Surrogate-model predictions

orthorhombic Ag₃Sn(001) grown on tetragonal PtS(110) | surrogate r²SCAN+rVV10 (remark: this method failed a lab check: work of separation) | interfacial work of separation 1.75 J/m²
cubic Pd₃Sn(110) grown on tetragonal AgIn₅Se₈(001) | surrogate r²SCAN+rVV10 (remark: this method failed a lab check: work of separation) | interfacial work of separation 1.45 J/m²
P21/m Ta2Se3(10-1) on Fd-3m ZnAl2S4(110) | surrogate r²SCAN+rVV10 (remark: this method failed a lab check: work of separation) | interfacial work of separation 0.46 J/m²
defect chalcopyrite ZnAl₂Se₄(001) grown on trigonal BaSb₂O₆(101̄2) | surrogate r²SCAN+rVV10 | interfacial work of separation 1.61 J/m²
tetragonal NbTe₄(110) grown on fluorite-type NiSi₂(110) | surrogate r²SCAN+rVV10 | interfacial work of separation 0.65 J/m²
orthorhombic SnS(100) grown on zinc-blende AlSb(111)A | surrogate r²SCAN+rVV10 | interfacial work of separation 0.47 J/m²
rhombohedral Y₂C(0001) grown on hexagonal Be(0001) | surrogate r²SCAN+rVV10 | interfacial work of separation 2.87 J/m²
hexagonal Ti₂GaC(0001) grown on monoclinic Pd₇Se₂(100) | surrogate r²SCAN+rVV10 | interfacial work of separation 4.42 J/m²
tetragonal BaO₂(001) grown on monoclinic BiVO₄(010) | surrogate r²SCAN+rVV10 | interfacial work of separation 0.74 J/m²
Fm-3m Pt(110) on P-6m2 LiPd(0001) | surrogate r²SCAN+rVV10 | interfacial work of separation 3.79 J/m²
fcc Al(110) grown on orthorhombic SrZrO₃(001) | surrogate r²SCAN+rVV10 (remark: this method failed a lab check: work of separation) | interfacial work of separation 1.72 J/m²
R-3m Bi(01-12) on P2/c MgWO4(010) | surrogate r²SCAN+rVV10 (remark: this method failed a lab check: work of separation) | interfacial work of separation 0.29 J/m²
P6/mmm ThNi2(10-11) on P6422 TaSi2(10-10) | surrogate r²SCAN+rVV10 | interfacial work of separation 3.64 J/m²
hexagonal NdGa₂(101̄2) grown on sodalite-type Ca₄Al₆O₁₃(100) | surrogate r²SCAN+rVV10 (remark: this method failed a lab check: work of separation) | interfacial work of separation 1.59 J/m²
Cu3Au(111) on KCl(110) (rock salt structure) | surrogate r²SCAN+rVV10 (remark: this method failed a lab check: a work of adhesion's change between two substrates) | interfacial work of separation 0.47 J/m²
tetragonal Nb₃B₂(100) grown on B2 TiRe(110) | surrogate r²SCAN+rVV10 | interfacial work of separation 5.16 J/m²